Machine-learning estimates for real and hypothetical materials:

ML-r²SCAN+rVV10 predicts that Li(110) on SiO2(001) (I-42d), coincidence cell 2 (remark: this method failed a lab check) has a work of separation of 2.70 J/m². ML-r²SCAN+rVV10 predicts that IrAs3(100) on InSe(0001) (P6_3/mmc) (remark: this method failed a lab check) has a work of separation of 0.27 J/m². ML-DFT (r2SCAN) predicts that Al3Ge3N8Y (Cmcm) has a mean linear thermal expansion at 300 K of 3.5 ppm/K. ML-DFT (r2SCAN) predicts that BaGa5Ir2(100) surface (Immm) has a work function of 3.82 eV.